To the reader: each result here is what a machine-learned model estimates the named functional would give, not a calculation or measurement. Some random noise has been added.

Q: What is the estimated HSE06 pair binding energy (energy of the isolated neutral defects minus that of the neutral pair) for bulk hexagonal BN with Zn occupying one B site sitting right next to a single Na interstitial? A: 5.44 eV.
Modelling a pair of adjacent defects in bixbyite In2O3 comprising substitutional P on the O site and interstitial S with estimated HSE06, one finds that the pair dissociation energy (energy needed to split the neutral pair into isolated neutral defects) is 1.21 eV.
Here the neutral complex binding energy for a pair of adjacent defects in monolayer MoS2 comprising the H_S substitutional defect and an extra Zr atom on the monolayer is given by estimated HSE06 as about 1.9 eV.
In estimated HSE06, the association energy (energy released on pairing, with all species neutral) associated with a single Co atom replacing Hf and an extra O atom between lattice sites on neighbouring sites in monoclinic HfO2 is 1.0 eV.
[estimated HSE06] The defect-pair binding energy for an extra vanadium atom between lattice sites with Cl at a site normally held by N as its nearest neighbour in wurtzite GaN (remark: all defects neutral) is -0.1 eV.
The value we adopt for the estimated HSE06 association energy (energy released on pairing, with all species neutral) of a single Cr interstitial next to an extra Ta atom between lattice sites in CdTe (F-43m) is 2.9 eV.
According to estimated HSE06, the association energy (energy released on pairing, with all species neutral) for TiO2 (I41/amd) containing an interstitial Au atom and interstitial Cu as nearest neighbours equals about 1.62 eV.
For Si on the O sublattice as a nearest neighbour of a single Sn atom replacing Al in θ-Al2O3, the estimated HSE06 defect-pair binding energy (all species neutral, positive for attraction) is about 3.0 eV.
For the pair dissociation energy (energy needed to split the neutral pair into isolated neutral defects) for a defect pair in hafnon, HfSiO4 with one H atom in place of a host O atom next to a single Si vacancy, the estimated HSE06 value is about 4.9 eV.
